Q: What does ML-r2SCAN give for AuPd3Si4Sr2 [#115]?
A: The formation energy with spin-orbit coupling is -0.7 eV/atom.

Q: What does ML-r2SCAN give for Ca2P3Pt7Zn [#119]?
A: The formation energy with spin-orbit coupling is -0.9 eV/atom.

Q: What does ML-r2SCAN+rVV10 give for CdCr2Hg4K2Te9 [#160]?
A: The formation energy with spin-orbit coupling is -0.4 eV/atom.

Q: What does ML-r2SCAN give for Au6CaSi [#74]?
A: The formation energy with spin-orbit coupling is -0.3 eV/atom.